{"compound": "Sn", "space_group": "I4/mmm", "method": "ML-r2SCAN+rVV10", "plasma frequency along the direction where it is highest [eV]": 10.14}
{"compound": "IrCuIn2", "space_group": "Amm2, no. 38", "method": "ML-r²SCAN", "plasma frequency along the direction where it is highest [eV]": 6.61}
{"compound": "Ba4Mg4FePd8Pt3", "space_group": "Pnnm, no. 58", "method": "ML-r²SCAN", "plasma frequency along the direction where it is highest [eV]": 2.70}
{"compound": "PdSi2", "space_group": "Cmce, no. 64", "method": "ML-r²SCAN", "plasma frequency along the direction where it is highest [eV]": 5.25}
{"compound": "BaCaRhSi3", "space_group": "Fmmm, no. 69", "method": "ML-r²SCAN", "plasma frequency along the direction where it is highest [eV]": 4.08}
{"compound": "MgCoAl6", "space_group": "P4/mmm, no. 123", "method": "ML-r²SCAN", "plasma frequency along the direction where it is highest [eV]": 5.67}
{"compound": "Mo3N2", "space_group": "P63/mmc, no. 194", "method": "ML-r²SCAN", "plasma frequency along the direction where it is highest [eV]": 5.38}
{"compound": "VTi2S4", "space_group": "C2/m, no. 12", "method": "ML-r²SCAN", "plasma frequency along the direction where it is highest [eV]": 2.12}